Estimated by a model fitted to DFT

formula, symmetry, system, method, remark, result
HfZrO4, Pc, "Cu on Zr's site next to Na on Zr's site, an ordered alloy", estimated HSE, shallow levels aren't counted, acceptor level (0/-1) above E_v 0.91 eV
diamond-cubic silicon, -, "silicon-vacancy-assisted migration of silicon-site tungsten, q = -2", estimated HSE, -, migration barrier 2.04 eV